Calculated results with some random noise added

gallium monophosphide, Ar hopping between interstitial positions, q=0 by approximate hybrid DFT (HSE06) => migration energy (E_m) for three-dimensional transport 0.43 eV
monoclinic ZrO2 (P21/c), Ga on Zr's site next to Si on Zr's site by approximate hybrid DFT (HSE06) => pairing energy (Fermi energy at mid-gap, energy cost of separating the pair) 0.99 eV
gallium mononitride, Fe-Zn pair (Fe_{Ga}–Zn_{Ga}) by approximate hybrid DFT (HSE06) => pairing energy (Fe_{Ga}[0] + Zn_{Ga}[−1] -> (Fe_{Ga}-Zn_{Ga})[−1], energy cost of separating the pair) 0.13 eV
beta-gallium sesquioxide (C2/m, #12), C-Zn pair (C_{O}–Zn_{Ga}) by approximate hybrid DFT (HSE06) => pairing energy (C_{O}[0] + Zn_{Ga}[−1] -> (C_{O}-Zn_{Ga})[−1], energy cost of separating the pair) -0.45 eV
tin(IV) oxide (P4_2/mnm, #136), Si hopping between interstitial positions, rutile, q=+4 by approximate hybrid DFT (HSE06) (remark: In r2SCAN a form with the displaced host atom further from the guest, or the host further rearranged, lies up to 0.2 eV below the lowest compact form) => migration energy along [0 0 1] 0.15 eV
cubic Y2O3 (Ia-3), Si on Y's site next to Si on Y's site by approximate hybrid DFT (HSE06) => (+3/+2) level relative to the valence band maximum 0.41 eV
monoclinic hafnium(IV) oxide (P2_1/c, #14), Ca-S pair (Ca_{Hf}–S_{O}) by approximate hybrid DFT (HSE06) (remark: Ca_Hf–S_O(+4) may not be converged; the host may rearrange around Ca_Hf(0)) => pairing energy (Ca_{Hf}[0] + S_{O}[+4] -> (Ca_{Hf}-S_{O})[+4], energy cost of separating the pair) 3.1 eV
rutile titanium(IV) oxide (P4_2/mnm, #136), F-Nb pair (F_{O}–Nb_{Ti}) by approximate hybrid DFT (HSE06) (remark: sensitive to the host's soft mode) => pairing energy (F_{O}[+1] + Nb_{Ti}[+1] -> (F_{O}-Nb_{Ti})[+2], energy cost of separating the pair) 0.26 eV